Estimates for ideal, clean interfaces

formula; theory; work of separation per unit area [J m-2]
SrPd2 (100) deposited on YIr2 (110); ML-predicted r2SCAN+rVV10; 2.86
Si (100) deposited on Nd2O2Se (01-11); ML-predicted r2SCAN+rVV10; 1.28
Ca2ZnN2 (110) deposited on BiCuS2 (001); ML-predicted r2SCAN+rVV10; 0.8
Pnnm CaBr2(010) on Fm-3m K2O(110); ML-predicted r2SCAN+rVV10; 0.89
TiSb2 (112) deposited on bcc W (110); ML-predicted r2SCAN+rVV10; 3.35
LiGa (110) deposited on hexagonal C (0001); ML-predicted r2SCAN+rVV10; 0.39
TiN (100) deposited on TaB2 (10-12); ML-predicted r2SCAN+rVV10; 3.37
Pnma Ru2Si(001) on P63/mmc Pt2B(0001); ML-predicted r2SCAN+rVV10; 3.65